Values estimated by a neural network for known or invented materials (not first-principles results).

ML-r2SCAN gives the (10-1) surface of K2PaF7 (space group C2/c) (from the bulk band edges) an ionization energy of 8.46 eV. ML-HSE06 predicts that the (11-1) face of BaAg2OsH8 (space group P-1) (from the bulk band edges) has an ionization energy of 5.23 eV. ML-r2SCAN predicts that the (100) face of ZnPt(SeN)4 (space group P4_2/mcm) (from the bulk band edges) has an ionization energy of 5.67 eV. ML-HSE06 predicts that the (130) surface of Cs3InAs2 (space group Ibam) (from the bulk band edges) has an ionization energy of 2.14 eV. ML-r2SCAN gives the (120) surface of Cu2SnCoS4 (space group Pmn21) (from the bulk band edges) an ionization energy of 5.28 eV. ML-r2SCAN gives the (100) face of LaPdF6 (space group P-1) (from the bulk band edges) an ionization energy of 7.75 eV. ML-r2SCAN+rVV10 predicts that the (110) face of In4GeP2Te (space group I-42m) (from the bulk band edges) has an ionization energy of 5.12 eV. ML-r2SCAN+U predicts that the (111) face of VP2O7 (space group P2_1) (from the bulk band edges) has an ionization energy of 8.38 eV. ML-HSE06 predicts that the (011) face of KV3O8 (space group Ibam) (from the bulk band edges) has an ionization energy of 8.78 eV. ML-r2SCAN+rVV10 gives the (001) face of Ra3LaBi3 (space group P2_1/c) (from the bulk band edges) an ionization energy of 2.88 eV. ML-r2SCAN predicts that the (100) face of Ca3Al7Zn9N7O12 (space group P1) (from the bulk band edges) has an ionization energy of 5.10 eV. ML-HSE06 predicts that the (100) face of MgZnBeS3 (space group Pmn2_1) (from the bulk band edges) has an ionization energy of 6.95 eV. ML-r2SCAN predicts that the (100) face of IrSiS (space group P2_1/c) (from the bulk band edges) has an ionization energy of 5.78 eV. ML-r2SCAN predicts that the (-121) face of Ca3GeSi2O9 (space group P-1) (from the bulk band edges) has an ionization energy of 6.90 eV. ML-HSE06 gives the (001) face of Ba7In2O6F8 (space group C2/m) (from the bulk band edges) an ionization energy of 4.86 eV. ML-HSE06 gives the (100) face of C9H7FN2O (space group P2_12_12_1) (from the bulk band edges) an ionization energy of 6.21 eV.